rhombohedral CuCoSe₂ (R3m, No. 160) | ML-r2SCAN+rVV10 | T_lum (film thickness 10 nm): 35.5 %